Estimates only: a machine-learned model predicted what each named method would give, and no value below is a calculation or measurement. Some random noise has been added.

The relaxed work of separation (impurity left on the energetically preferred surface) obtained with estimated r2SCAN+rVV10 for the TiN(001)-on-FeB-type HfSi(111) interface carrying Cl at 7.3 atoms per nm² (remark: this method has passed no lab check, and failed one on pairs that react) is 0.80 J/m2.
In the estimated HSE06 description of a cluster of three Ge and one In substituted next to a vacancy in silicon (remark: all defects neutral), the overall binding energy is about 3.2 eV.
At the estimated HSE06 level, the defect-pair binding energy (all species neutral, positive for attraction) for an extra vanadium atom between lattice sites in the first coordination shell of one Se atom in place of a host S atom in bulk 2H-MoS2 is about 0.54 eV.
Estimated HSE06 | the Na interstitial and an interstitial Na atom side by side in 3C-SiC | pair binding strength (energy by which the neutral pair lies below its separate neutral constituents) | 1.5 eV
In estimated HSE06, the incremental binding energy (separate cluster and interstitial minus the combined complex, all neutral) associated with Ge containing the Cl_i defect attached to a vacant site bordered by one S in substitutional positions is 3.07 eV.
In the case of Ag(111) in contact with α-cristobalite-type SiO2(101) across an interface containing C at 3.7 atoms per nm² (remark: not checked against measurements), the relaxed separation work (lower of the values for leaving the impurity on the film or on the substrate) from estimated r2SCAN is 0.2 J/m2.
If estimated r2SCAN is used for an interface holding S at a coverage of 0.92 ML between W(110) and SrMoO3(110) (cubic perovskite structure) (remark: not checked against measurements), the resulting relaxed separation work is 0.77 J/m2.
The estimated r2SCAN+rVV10 result for the relaxed interfacial work of separation of the NiAl(110)/baddeleyite-type HfO2(111) junction incorporating an amount of Mn equivalent to 0.35 ML (remark: this method failed a lab check: a work of adhesion's change between two substrates) is about 1.71 J/m2.
The estimated r2SCAN interfacial dopant segregation energy for C on a host lattice site at the PtTe2/Si(110) interface (remark: an idealized interface) is about 0.5 eV.
